At the ML-r2SCAN+rVV10 with HSE06 band edges level, a film of Pm-3m CoGa(111) on Fm-3m Na2Te(111) (remark: this method failed a lab check) shows a ΦBn of 0.50 eV.
At the ML-r2SCAN+U level, Ga3 O19 Tl5 V5 (Cmc21) shows a rigidity modulus of 19.3 GPa.
According to ML-DFT-r2SCAN, NaHfSbO5 (P21/c) has a predicted bandgap energy of 3.53 eV.
At the ML-DFT-r2SCAN level, Sc solute in Ti at 400 K shows an intergranular segregation free energy of -0.12 eV.
According to ML-DFT-r2SCAN, a (001)-oriented surface of Br1 Cs2 H1 O1 (P21/m) (from the bulk band edges) has a valence band maximum below the vacuum level of 4.87 eV.
At the ML-r2SCAN+rVV10 with HSE06 band edges level, Fm-3m BaTe(100) on F-43m BeTe(110) shows a valence band offset Ev(film) − Ev(substrate) of 0.11 eV.
At the ML-DFT-r2SCAN level, YNi on AlN(10-10) shows an areal energy density of the interface of 1.21 J m-2.
At the ML-DFT-r2SCAN level, Sr3Pd on amorphous ZrO2 (remark: a learned potential made the glass; this method failed a lab check) shows a WF_eff of 3.53 eV.
According to ML-DFT-r2SCAN, amorphous aluminum zirconium tantalum oxide (Zr/(Al+Zr+Ta) = 0.23, Ta/(Al+Zr+Ta) = 0.19) (remark: a learned potential made the glass) has a static relative permittivity of 13.9.
According to ML-DFT-r2SCAN, Pd6SnB2 (P4/mmm) has a plasma energy of 4.38 eV.
According to ML-r2SCAN+rVV10 with HSE06 band edges, R-3 ZnPdF6(01-12) on Pmc21 AlGaN2(100) [wurtzite (11-20)] has a valence band offset Ev(film) − Ev(substrate) of -1.69 eV.
At the ML-DFT-r2SCAN level, Mg1 Np2 O6 (Pmm2) shows an electronic dielectric constant of 5.58.
At the ML-DFT-r2SCAN level, a MnZr/amorphous ZrO2 stack (remark: a learned potential made the glass) shows a rigid work of separation of 3.75 J m-2.
At the ML-r2SCAN+rVV10 with HSE06 band edges level, a Pnma MoO3(100)/I-43m Li3NbO4(110) junction shows a valence band offset Ev(film) − Ev(substrate) of -1.87 eV.
At the ML-r2SCAN+rVV10 with HSE06 band edges level, a R-3m Bi2Te3(0001)/P4mm BaTiO3(210) junction shows a valence band offset Ev(film) − Ev(substrate) of 1.15 eV.
At the ML-r2SCAN+rVV10 level, P63/mmc Mg(10-10) on Pbcn MgNb2O6(010) (remark: this method failed a lab check) shows an ideal work of separation of 1.25 J m-2.
According to ML-DD-RSH-CAM, Mo(V) in N3 Sr2 V1 (C2/c) (remark: further charges may be stable) has a (+/0) CTL above the VBM of 2.44 eV.
According to ML-r2SCAN+rVV10, amorphous lanthanum gallium germanium niobium oxide (Ga/(La+Ga+Ge+Nb) = 0.33, Ge/(La+Ga+Ge+Nb) = 0.16, Nb/(La+Ga+Ge+Nb) = 0.08) (remark: a learned potential made the glass) has a Young's modulus of 82 GPa.
At the ML-HSE06 on a learned potential's paths level, Ca migration by the interstitial mechanism in Ca4InGaO7 (P63/mmc) (charge: 2, path: the easiest) shows a migration energy ΔEm of 0.68 eV.
At the ML-DFT-r2SCAN level, Au3 Fe3 Ge4 (P4/mmm) shows an incompressibility of 108 GPa.
According to ML-r2SCAN with HSE06's shift, amorphous Al57Zr26Hf10Si7 oxide (remark: a learned potential made the glass; this method failed a lab check) has a predicted Eg (Tauc) of 5.55 eV.
According to ML-r2SCAN+rVV10, Hf3 O1 S5 (Cm) has an incompressibility of 45.3 GPa.
According to ML-r2SCAN+U and HSE06, La2CoHfO6 (P21/c) has an electronic dielectric constant of 4.41.
According to ML-DFT-r2SCAN, Ge1 O10 Ti4 (I41/a) has an electron band mass of 1.78 m_e.